Output of a DFT surrogate

With ML-r2SCAN+rVV10, we obtain for monoclinic PdY4OSe2 [P2/m, #10] an interband ε_2 at 3 eV of 5.30. Calculations on orthorhombic sodium superoxide [Immm, #71] with ML-r2SCAN yield an interband ε_2 at 3 eV of 0.374.